compound; space group; system; method; remark; formation energy E_f of the defect with charge +1 for a Fermi level at the top of the valence band [eV]
MgSrTe2; P3m1; Li on Sr's site, in the growth that favours it most; ML-r2SCAN+rVV10 with HSE06 band edges; further charges may be stable; 1.32
Cu2InAlTe4; I-42m; interstitial H, in the growth that favours it most; ML-r2SCAN+rVV10 with HSE06 band edges; further charges may be stable; 1.41
BeCd3S4; P-43m, no. 215; Li replacing Cd, optimal growth conditions for forming the defect; ML-r2SCAN with HSE06 band edges; further charges may be stable; 0.77
GeSe; Pnma; F on Se's site, in the growth that favours it most; ML-r2SCAN+rVV10 with HSE06 band edges; further charges may be stable; 0.63
Mg4SSe3; R3m, no. 160; Cl replacing Se, optimal growth conditions for forming the defect; ML-r2SCAN+rVV10 with HSE06 band edges; further charges may be stable; -2.10
Ta2MgO6; Pbam, no. 55; O self-interstitial, optimal growth conditions for forming the defect; ML-r2SCAN with HSE06 band edges; further charges may be stable; 1.52
ullmannite-type IrBiSe; -; N replacing Se, optimal growth conditions for forming the defect; ML-r2SCAN with HSE06 band edges; further charges may be stable; 3.69
Ga2CaS4; Fddd, no. 70; Ni replacing Ga, optimal growth conditions for forming the defect; ML-r2SCAN with HSE06 band edges; further charges may be stable; 0.80
AlN; Fm-3m, no. 225; Si replacing Al, optimal growth conditions for forming the defect; ML-r2SCAN with HSE06 band edges; further charges may be stable; -1.14
InAuS2; I-42d, no. 122; S self-interstitial, optimal growth conditions for forming the defect; ML-r2SCAN with HSE06 band edges; further charges may be stable; 1.20
SnCdCuAgSe4; I-4, no. 82; interstitial H, optimal growth conditions for forming the defect; ML-r2SCAN+rVV10 with HSE06 band edges; further charges may be stable; 0.97
Cs2PdBi2; Cmcm; interstitial Pd, in the growth that favours it most; ML-r2SCAN with HSE06 band edges; further charges may be stable; 0.43